Estimated by a model fitted to DFT

## Nb5Si3(110)/YB2(10-11) interface
estimated r2SCAN+rVV10 results
work of separation: 3.16 J/m2

## KMgH3(110)/Bi2S3(100) interface
estimated r2SCAN+rVV10 results
work of separation: 0.48 J/m2

## LuIr2(100)/Cr3C(011) interface
estimated r2SCAN+rVV10 results
work of separation: 4.63 J/m2

## Zn(0001)/Pd3Sn(111) interface
estimated r2SCAN+rVV10 results
work of separation: 2.08 J/m2

## RuAl(110) coating on VN(001)
estimated r2SCAN+rVV10 results
remark: this method has passed no lab check, and failed one on pairs that react
work of separation: 2.52 J/m2

## F-43m ThNiSn(110) on I-42d ZnSiAs2(110)
estimated r2SCAN+rVV10 results
work of separation: 1.68 J/m2

## Pnma IrSi(011) on Pm-3m TbHg(100)
estimated r2SCAN+rVV10 results
work of separation: 3.6 J/m2

## P21/c Pd7Se2(10-1) on Pm-3m LaSn3(100)
estimated r2SCAN+rVV10 results
work of separation: 2.56 J/m2

## C2/m As2Te3(100) on P4/nmm TmOI(001)
estimated r2SCAN+rVV10 results
work of separation: 0.2 J/m2

## Al(111)/PrMg(111) interface
estimated r2SCAN+rVV10 results
work of separation: 2.23 J/m2

## Mg(0001)/K3AuO(110) interface
estimated r2SCAN+rVV10 results
remark: this method failed a lab check: work of separation
work of separation: 0.26 J/m2

## Hf(0001) coating on TiSi-terminated Ti5Si3(0001)
estimated r2SCAN+rVV10 results
remark: this method has passed no lab check, and failed one on pairs that react
work of separation: 3.69 J/m2

## Co2Si(101)/CdCl2(0001) interface
estimated r2SCAN+rVV10 results
remark: this method failed a lab check: work of separation
work of separation: 0.54 J/m2

## SrP(10-10)/Ca3BiN(110) interface
estimated r2SCAN+rVV10 results
work of separation: 0.89 J/m2

## Li3Sb(100)/BeAl2O4(010) interface
estimated r2SCAN+rVV10 results
work of separation: 1.67 J/m2

## Fm-3m Au(110) on Cmcm Pd3Te2(110)
estimated r2SCAN+rVV10 results
work of separation: 1.9 J/m2